# Output of a DFT surrogate for possibly hypothetical materials

Compound & Space group & Case & Theory & Remark & Result \\
\hline
EuAl$_2$BO$_6$ (111) surface & Pm, no. 6 & from the bulk band edges & ML-DFT-r2SCAN & - & ionization potential 6.7 eV \\
WN/InP(100) contact & - & - & ML-DFT-r2SCAN & - & interfacial energy -1.1 J/m^2 \\
YIrGe & Pnma, no. 62 & - & ML-DFT-r2SCAN & - & unscreened plasma frequency 2.7 eV \\
In$_3$Al$_5$As$_8$ & P$\bar{4}$, no. 81 & - & ML-DFT-HSE06 & - & formation energy -0.5 eV per atom \\
C$_{15}$H$_{14}$FNO$_2$ & C2, no. 5 & - & ML-r2SCAN+rVV10 & - & hole effective mass m$_h$* 10 m_0 \\
β-Al1.5In0.5O3/β-AlIn0.5Ga0.5O3 on β-Al0.25Ga1.75O3(001) & - & - & an ML model of a dielectric-dependent hybrid+SOC & this method failed a lab check & CBM of the second layer relative to the first layer -0.7 eV \\
Sr$_2$ScTaGe$_2$O$_{10}$ (110) surface & P$\bar{1}$, no. 2 & - & ML-DFT-r2SCAN & - & ionization potential 6.6 eV \\
26.6Al$_2$O$_3$·46.8HfO$_2$·17.7SiO$_2$·8.9MgO glass & - & - & ML-r2SCAN with HSE06's shift & a learned potential made the glass; this method failed a lab check & estimated Tauc gap 5.9 eV \\
Zr$_2$Cu$_7$Si$_7$Ni & P$\bar{4}$m2, no. 115 & - & ML-DFT-r2SCAN & - & unscreened plasma frequency 3.7 eV \\
Sr$_2$InAlSe$_5$ (021) surface & Cmc2$_1$, no. 36 & from the bulk band edges & ML-DFT-HSE06 & - & ionization potential 6.0 eV \\
MgS$_{0.5}$Te$_{0.5}$/CdS heterostructure, pseudomorphic on ZnTe(110) & - & - & ML-HSE06+SOC & this method failed a lab check & VBM of the first layer relative to the second layer 0.4 eV \\
LiYAs$_2$O$_7$ & C2, no. 5 & temperature: 300 & ML-DFT-r2SCAN & - & mean κ$_{lat}$ at room temperature with no phonon–isotope scattering (r2SCAN phonon BTE) 2.2 W/(m·K) \\
cubic ZnS(110)/WSe$_2$(0001) & - & - & ML-r2SCAN+rVV10 & this method failed a lab check & work of separation per unit area 0.3 J/m^2 \\
Na$_2$LiZn$_3$N$_3$ & R$\bar{3}$m, no. 166 & - & ML-DFT-r2SCAN & - & hole effective mass m$_h$* 1.0 m_0 \\
amorphous Ge62Ga17Te21 & - & - & ML-r2SCAN with HSE06's shift & a learned potential made the glass; this method failed a lab check & estimated Tauc gap 0.5 eV \\
Pd(001) in contact with berlinite-structured GaPO$_4$(01$\bar{1}$2) & - & - & ML-r2SCAN+rVV10 with HSE06 band edges & - & Φ$_{Bn}$ 2.8 eV \\